Estimated by a model fitted to DFT

A P substitutional on C paired with a vanadium substitutional on C in 4H-silicon carbide was studied in estimated DFT-HSE06, where its pair binding energy ((P_C-vanadium_C)•• formed from P_C• + vanadium_C•, isolated defects minus complex) equals -0.29 eV.
Within ML-predicted HSE06, the nearest-neighbour configuration of the Lu-on-Zr substitution and a single Mg atom replacing Zr in monoclinic ZrO2 (P21/c) is found to have a binding energy associated with Lu_Zr(-1) + Mg_Zr(+1) → Lu_Zr–Mg_Zr(0) of 0.74 eV.
The Zr interstitial in charge state +2 in In2O3 (Ia-3) (bixbyite) was studied in ML-r2SCAN, where its migration barrier equals 1.84 eV.
Within ML-HSE06, interstitial nitrogen beside a platinum atom occupying a silicon site in diamond cubic Si (Fd-3m) (remark: shallow levels aren't counted) is found to have a ε(+1/0) referenced to the valence band edge of 0.34 eV.
Interstitial vanadium diffusion in α-quartz germanium dioxide (q = 0) was studied in ML-DFT-r2SCAN, where its migration barrier equals 1.11 eV.
Within ML-estimated HSE06, Te on the O sublattice adjacent to one Ta atom in place of a host La atom in hexagonal La2O3 (P-3m1) is found to have a binding energy (positive if they attract) (Ta_La(-2) + Te_O(-1) → Ta_La–Te_O(-3)) of 1.29 eV.
Within ML-predicted HSE06, N on O's site next to P on O's site in α-Al2O3 is found to have a binding energy (positive if they attract) (N_O(0) + P_O(+2) → N_O–P_O(+2)) of 2.8 eV.
The Sn_Mo-H_i pair in bulk 2H-MoS2 was studied in estimated HSE06, where its binding energy for all-neutral constituents equals 1.49 eV.
O at a site normally held by Sn directly beside the Sc_Sn substitutional defect in litharge-type SnO was studied in ML-predicted HSE06, where its binding energy (Fermi level at the conduction band's bottom) equals 0.35 eV.
K on the Ga site beside Hf on the Ga site in wurtzite GaN was studied in ML-predicted HSE06, where its binding energy (positive if they attract) (Hf_Ga(+1) + K_Ga(0) → Hf_Ga–K_Ga(+1)) equals 0.37 eV.
Substitutional Li on the In site paired with one Al atom in place of a host Ga atom at nearest-neighbour distance in CuAu-type InGaAs2 (an ordered alloy) was studied in ML-HSE06, where its binding energy when E_F lies at mid-gap equals -0.07 eV.
Substitutional Si on the Ga site with a single Cu interstitial as its nearest neighbour in zinc-blende GaP was studied in surrogate HSE06, where its binding energy (positive if they attract) (Si_Ga(+1) + Cu_i(+1) → Si_Ga–Cu_i(+2)) equals -0.29 eV.
Within ML-HSE06, the N interstitial paired with substitutional Ba on the Cu site at nearest-neighbour distance in cuprite Cu2O (remark: shallow levels aren't counted) is found to have a ε(+1/0) referenced to the valence band edge of 0.38 eV.
Within ML-HSE06, a single La atom replacing Si directly beside substitutional Ge on the Si site in β-Si3N4 (remark: shallow levels aren't counted) is found to have an energy of the +1/0 transition below the conduction band bottom of 5.19 eV.
Within estimated r2SCAN, H migration by the interstitial mechanism in TiO2 (I41/amd) (anatase, charge -1) is found to have an energy barrier for diffusion (excluding formation) of 0.71 eV.
Within estimated r2SCAN, Sr migration by the vacancy mechanism in Ga2O3 (C2/m) (β-phase, on Ga's site, paired with a vacancy of Ga, charge -4) is found to have a migration barrier of 2.42 eV.
Within ML-predicted HSE06, Fe substituting for Hf next to Sc at a Hf site in monoclinic HfO2 (P21/c) (remark: shallow levels aren't counted) is found to have a transition level for +1/0 relative to the VBM of 0.53 eV.
Within surrogate HSE06, Li on Si's site next to interstitial O in zinc-blende SiGe (an ordered alloy) is found to have a binding energy (attraction positive) for Li_Si(-1) + O_i(0) → Li_Si–O_i(-1) of 0.9 eV.
Cu on Si's site next to Ga on Si's site in α-quartz SiO2 (P3221) was studied in surrogate HSE06 (remark: shallow levels aren't counted), where its -2/-3 thermodynamic level (from VBM) equals 4.53 eV.
Within estimated HSE06, the 1NN complex of Pd occupying one Ge site with a single H interstitial in germanium (remark: shallow levels aren't counted) is found to have a 0/-1 ionization level above the VBM of 0.32 eV.
Within ML-HSE06, Si on C's site next to Sr on C's site in diamond is found to have a E_B (neutral) of 1.9 eV.
Within ML-estimated HSE06, substitutional Re on the Zr sublattice next to W replacing a Hf atom in HfZrO4 (Pc) (an ordered alloy) (remark: shallow levels aren't counted) is found to have a E(0/-1) − E_VBM of 4.41 eV.
Interstitial tantalum diffusion in ZnTe (F-43m) (zinc-blende, charge +5) was studied in ML-predicted r2SCAN, where its energy barrier for diffusion (excluding formation) equals 1.73 eV.
Within ML-predicted HSE06, the first-neighbour pair formed by Cu on the Si sublattice and Y on the Hf sublattice in HfSiO4 (I41/amd) (remark: shallow levels aren't counted) is found to have a transition level above valence band (-1/-2) of 1.82 eV.